Throughout this document, values are a machine-learned model's estimates of what the named functional would produce, not calculations or measurements. Some random noise has been added.

According to ML-predicted r2SCAN+rVV10, the work of adhesion (energy per area to part the interface into relaxed surfaces, leaving the impurity where the energy is lower) for the Ag(111)/baddeleyite-type HfO2(001) stack with 3.8 atoms/nm² of N between the layers (remark: this method failed a lab check: a work of adhesion's change between two substrates) equals about 0.8 J/m².
The entry for an extra Cr atom between lattice sites in the first coordination shell of substitutional Ag on the Al site in α-Al2O3 records the ML-predicted HSE06 neutral binding energy (referenced to the two isolated neutral defects, positive if pairing is favoured) as 6.43 eV.
Question: For a complex of one vacancy and one As and three Mg on adjoining lattice sites in germanium (remark: all defects neutral), what is the total vacancy-dopant binding energy in ML-predicted HSE06? Answer: 4.6 eV.
Estimated neutral-pair binding energy (positive when the pair is more stable than its separate neutral parts) for zinc-blende ZnS with a vacancy left by a missing S atom sitting right next to a single Co atom replacing Zn (ML-predicted HSE06): 1.2 eV.
According to ML-predicted r2SCAN, the film-substrate work of separation (including relaxation, with the impurity remaining on the surface where it is more stable) for NaCl(110) (rock salt structure) coated with Mo(110), with N at 9.1 atoms per nm² at the boundary (remark: not checked against measurements) equals 0.3 J/m².
Using ML-predicted HSE06, we find that the interstitial binding energy (relative to the existing neutral cluster and a distant neutral interstitial, positive if bound) for the defect in Ge made by adding a single Ni interstitial to the SeV complex is about 2.9 eV.
The ML-predicted r2SCAN value of the segregation energy (minimum dopant energy over interface sites minus its energy within the semiconductor) for N at a site normally held by Si at an interface site in the YRh2 (relaxed from COD 1537870)/Si(001) stack (remark: an idealized interface) is about -2.4 eV.
